# Learned estimates of DFT results (not simulated directly)

According to ML-r2SCAN+rVV10 with HSE06 band edges, ZnCl2(010) [Pna21] grown on RuAs2(101) [Pnnm] has a valence offset (film less substrate) of -2.92 eV.
At the ML-DFT (r2SCAN) level, an isolated Zr solute atom in cubic W in Im-3m shows a heat of solution from its element of 0.12 eV.
According to ML-r2SCAN+D4, orthorhombic Y2In4Te9 in Immm has a bulk modulus of 28.3 GPa.
According to ML-r2SCAN and r2SCAN+rVV10, trigonal MoOS in P3c1 has a static dielectric constant of 11.7.
At the ML-GW (G₀W₀@r2SCAN) level, tetragonal Ag2YAlTe4 in I-4 shows a predicted band gap of 2.46 eV.
At the ML-r2SCAN+rVV10 level, tetragonal PaLa in P4/mmm shows a shear modulus of 30.8 GPa.
According to ML-DFT (r2SCAN), LaScRh in I4/m has a formation energy of -0.63 eV/atom.
At the ML-r2SCAN+rVV10 level, amorphous La52Al27V21 oxide (remark: a learned potential made the glass) shows a formation energy of -3.45 eV/atom.
According to ML-DFT (r2SCAN), rhombohedral AlYCl6 in R-3 has a static dielectric constant of 6.39.
At the ML-r2SCAN+rVV10 level, Rb2U2SnSe6 in C2/m shows a formation energy of -1.35 eV/atom.
At the ML-hybrid DFT (HSE06) level, the tetragonal PtF4 (310) surface in I4/mmm (from the bulk band edges) shows an ionization energy of 10.52 eV.
At the ML-DFT (r2SCAN) level, Mg2Ta8Pt3 in P-1 shows a plasma frequency of 2.72 eV.
According to ML-DD-RSH-CAM with spin-orbit coupling, monoclinic AgAlTeS in Cc has a predicted band gap of 2.75 eV.
According to ML-DFT (r2SCAN), La24In7GeC8 in Amm2 has a predicted band gap of 0.00 eV.
At the ML-r2SCAN+rVV10 level, amorphous Ba0.44Hf0.23Al0.2Ta0.13O1.525 (remark: a learned potential made the glass) shows a density of 6.11 g/cm³.
At the ML-r2SCAN+rVV10 level, CaMoO4(001) [I41/a] with a Ti3SiC2(10-12) [P63/mmc] overlayer (remark: this method failed a lab check) shows a work of separation of 1.77 J/m².